# Approximate values from a learned model for materials that may not exist

Si0.5Ge0.5/Si0.78125Ge0.1875Sn0.03125 on Si0.65625Ge0.34375(110) by ML-HSE06 + spin-orbit coupling (remark: this method failed a lab check) => valence band step from Si$_{0.78125}$Ge$_{0.1875}$Sn$_{0.03125}$ to Si$_{0.5}$Ge$_{0.5}$ 0.19 eV
In0.0625Ga0.9375As0.1875P0.8125/AlP on InAs(110) by ML-HSE06 + spin-orbit coupling (remark: this method failed a lab check) => valence band step from AlP to In$_{0.0625}$Ga$_{0.9375}$As$_{0.1875}$P$_{0.8125}$ 0.55 eV
ZnCdSe (Zn content 37.5%)/In$_{0.9375}$Al$_{0.0625}$As$_{0.4375}$P$_{0.5625}$ interface, pseudomorphic on InP(001) by ML-HSE06 + spin-orbit coupling (remark: this method failed a lab check) => valence band step from In$_{0.9375}$Al$_{0.0625}$As$_{0.4375}$P$_{0.5625}$ to Zn$_{0.375}$Cd$_{0.625}$Se -0.57 eV
InGaAs (In content 87.5%)/InPSb (Sb content 37.5%) interface, pseudomorphic on GaSb(001) by ML-HSE06 + spin-orbit coupling (remark: this method failed a lab check) => valence band step from InP$_{0.625}$Sb$_{0.375}$ to In$_{0.875}$Ga$_{0.125}$As -0.15 eV
Al$_{0.5625}$Ga$_{0.4375}$As$_{0.4375}$Sb$_{0.5625}$/gallium antimonide interface, pseudomorphic on InP(001) by ML-HSE06 + spin-orbit coupling (remark: this method failed a lab check) => valence band step from GaSb to Al$_{0.5625}$Ga$_{0.4375}$As$_{0.4375}$Sb$_{0.5625}$ -0.66 eV
InAsP (P content 12.5%)/InGaAs (In content 25%) interface, pseudomorphic on InAs(110) by ML-HSE06 + spin-orbit coupling (remark: this method failed a lab check) => valence band step from In$_{0.25}$Ga$_{0.75}$As to InAs$_{0.875}$P$_{0.125}$ -0.25 eV
GaAsSb (Sb content 56.25%)/zinc selenide interface, pseudomorphic on GaAs(001) by ML-HSE06 + spin-orbit coupling (remark: this method failed a lab check) => valence band step from ZnSe to GaAs$_{0.4375}$Sb$_{0.5625}$ 1.64 eV
AlGaP (Al content 93.75%)/gallium phosphide interface, pseudomorphic on Al$_{0.25}$Ga$_{0.75}$P(110) by ML-HSE06 + spin-orbit coupling (remark: this method failed a lab check) => valence band step from GaP to Al$_{0.9375}$Ga$_{0.0625}$P -0.56 eV